Approximate values from a learned model for real and hypothetical materials (not first-principles results):

Task: estimate the ML-HSE06 result for As14 K4 Sr1 in P1, No. 1.
Answer: predicted least direct gap 1.8 eV

Q: What does ML-HSE06 give for F5 Ge1 Tl1 in C2/c, No. 15?
A: The predicted least direct gap is 5.8 eV.

Task: estimate the ML-HSE06 result for Li2Ge5Si4O14 in P-1.
Answer: predicted least direct gap 4.1 eV

Task: estimate the ML-HSE06 result for I8 Na6 Pb1 in R-3, No. 148.
Answer: predicted least direct gap 4.2 eV

Q: What does ML-r2SCAN+U+rVV10 give for NiMoO4 in I41md?
A: The predicted least direct gap is 2.0 eV.

Q: What does ML-HSE06 give for Li2SnBr4 in P-1?
A: The predicted least direct gap is 3.4 eV.

Task: estimate the ML-HSE06 result for Au8 C10 Cl2 O5 in Ima2, No. 46.
Answer: predicted least direct gap 2.1 eV

Task: estimate the ML-r2SCAN+rVV10 result for Br1 La1 Po1 in Pmmn, No. 59.
Answer: predicted least direct gap 1.7 eV

Task: estimate the ML-GW (G0W0@r2SCAN) result for LaY3Sc4O12 in Im-3.
Answer: predicted least direct gap 6.4 eV

Task: estimate the ML-r2SCAN+rVV10 result for I6 Mn1 Sn2 in C2/m, No. 12.
Answer: predicted least direct gap 2.3 eV

Q: What does ML-HSE06 give for CoGa2S4 in Imma?
A: The predicted least direct gap is 1.4 eV.

Task: estimate the ML-r2SCAN+rVV10 result for BeSeO4 in I-4.
Answer: predicted least direct gap 5.4 eV

Task: estimate the ML-r2SCAN+rVV10 result for Cl6 In1 Li1 Tl1 in C2, No. 5.
Answer: predicted least direct gap 1.6 eV

Task: estimate the ML-HSE06 result for In1 Mo4 Se8 in F-43m, No. 216.
Answer: predicted least direct gap 1.1 eV

Task: estimate the ML-HSE06 result for Cs1 In1 Mg1 O3 in Cmcm, No. 63.
Answer: predicted least direct gap 3.8 eV

Task: estimate the ML-HSE06 result for AlH17C24O7 in Cc, No. 9.
Answer: predicted least direct gap 3.5 eV

Task: estimate the ML-HSE06 result for Ba3Sr4PtCl18 in P3m1.
Answer: predicted least direct gap 3.1 eV

Q: What does ML-GW (G0W0@r2SCAN) give for Mg1 Mn1 Ni1 O4 in C2/c, No. 15?
A: The predicted least direct gap is 2.5 eV.

Task: estimate the ML-r2SCAN+rVV10 result for C12H34Cl6O14Tb2 in R3, No. 146 (remark: 4f levels left out).
Answer: predicted least direct gap 5.8 eV

Task: estimate the ML-HSE06 result for Ag1 S4 Si1 in P4/nbm, No. 125.
Answer: predicted least direct gap 1.3 eV

Task: estimate the ML-SCAN result for BaC2 in C2/c.
Answer: predicted least direct gap 2.7 eV

Q: What does ML-HSE06 give for Li6Y(BO3)3 in P21/c?
A: The predicted least direct gap is 6.8 eV.

Task: estimate the ML-r2SCAN result for Au2 F7 Na1 in C2/c, No. 15.
Answer: predicted least direct gap 2.5 eV

Task: estimate the ML-r2SCAN result for LiZn2BO4 in Pc.
Answer: predicted least direct gap 3.7 eV